Q: What does ML-r2SCAN with HSE06 band edges give for Ga replacing Zn (Ga_Zn) in orthorhombic Mg2ZnSe2S (space group Cmc2_1, orthorhombic) (defect formation energy minimized over growth conditions) (remark: further charges may be stable)?
A: The formation energy with Fermi level in mid gap is -0.2 eV.

Q: What does ML-r2SCAN with HSE06 band edges give for As replacing Se (As_Se) in monoclinic Cu2CdSnSe2S2 (space group C2, monoclinic) (defect formation energy minimized over growth conditions) (remark: further charges may be stable)?
A: The formation energy with Fermi level in mid gap is 1.1 eV.

Q: What does ML-r2SCAN with HSE06 band edges give for a Ga antisite on the In site (Ga_In) in trigonal Ga2In4O9 (space group P-3c1, trigonal) (defect formation energy minimized over growth conditions) (remark: further charges may be stable)?
A: The formation energy with Fermi level in mid gap is 0.2 eV.

Task: estimate the ML model of the study of a defect (r2SCAN+rVV10, against HSE06's band edges) result for As replacing I (As_I) in orthorhombic Li2AgI3 (space group Cmc2_1, orthorhombic) (remark: further charges may be stable).
Answer: defect's formation energy in mid-gap, under the growth that favours it 1.9 eV

Q: What does ML-r2SCAN with HSE06 band edges give for Sn replacing Ta (Sn_Ta) in monoclinic scandium tantalate (ScTaO4) (space group P2/c, monoclinic) (defect formation energy minimized over growth conditions) (remark: further charges may be stable)?
A: The formation energy with Fermi level in mid gap is 0.1 eV.

Q: What does ML-r2SCAN with HSE06 band edges give for F on O's site in CsTa3O6(SeO3)2 (space group P-3m1) (in the growth that favours it most) (remark: further charges may be stable)?
A: The formation energy with Fermi level in mid gap is -0.3 eV.

Q: What does ML-r2SCAN with HSE06 band edges give for Ga on Zn's site in ZnP2S6 (space group C2/c) (in the growth that favours it most) (remark: further charges may be stable)?
A: The formation energy with Fermi level in mid gap is 0.8 eV.

Q: What does ML-r2SCAN with HSE06 band edges give for As replacing Se (As_Se) in trigonal lanthanum oxyselenide (La2O2Se) (space group P-3m1, trigonal) (defect formation energy minimized over growth conditions) (remark: further charges may be stable)?
A: The formation energy with Fermi level in mid gap is 0.3 eV.

Q: What does ML-r2SCAN with HSE06 band edges give for C replacing P (C_P) in triclinic BaP8 (space group P-1, triclinic) (defect formation energy minimized over growth conditions) (remark: further charges may be stable)?
A: The formation energy with Fermi level in mid gap is 1.7 eV.

Q: What does ML-r2SCAN with HSE06 band edges give for the N self-interstitial (N_i) in monoclinic C14H15N5O6 (space group Pc, monoclinic) (defect formation energy minimized over growth conditions) (remark: further charges may be stable)?
A: The formation energy with Fermi level in mid gap is 2.8 eV.

Task: estimate the ML model of the study of a defect (r2SCAN, against HSE06's band edges) result for Zn on As's site in TaAsO4 (space group I-4) (remark: further charges may be stable).
Answer: defect's formation energy in mid-gap, under the growth that favours it 1.6 eV

Task: estimate the ML-r2SCAN with HSE06 band edges result for Sm replacing Mn (Sm_Mn) in tetragonal NdMnSbO (space group P4/nmm, tetragonal) (defect formation energy minimized over growth conditions) (remark: further charges may be stable).
Answer: formation energy with Fermi level in mid gap 2.5 eV

Q: What does ML-r2SCAN with HSE06 band edges give for O replacing N (O_N) in hexagonal Al5C3N (space group P6_3mc, hexagonal) (defect formation energy minimized over growth conditions) (remark: further charges may be stable)?
A: The formation energy with Fermi level in mid gap is 0.3 eV.

Q: What does ML-r2SCAN with HSE06 band edges give for Mg replacing Ra (Mg_Ra) in tetragonal RaLa2ZnO5 (space group I4/mcm, tetragonal) (defect formation energy minimized over growth conditions) (remark: further charges may be stable)?
A: The formation energy with Fermi level in mid gap is 2.3 eV.

Task: estimate the ML-r2SCAN+rVV10 with HSE06 band edges result for the H interstitial (H_i) in orthorhombic germanium disulfide (GeS2) (space group Fdd2, orthorhombic) (defect formation energy minimized over growth conditions) (remark: further charges may be stable).
Answer: formation energy with Fermi level in mid gap 1.2 eV

Q: What does ML-r2SCAN with HSE06 band edges give for a Sb antisite on the In site (Sb_In) in monoclinic In10Cu2Sb6S7 (space group P2_1/m, monoclinic) (defect formation energy minimized over growth conditions) (remark: further charges may be stable)?
A: The formation energy with Fermi level in mid gap is 0.9 eV.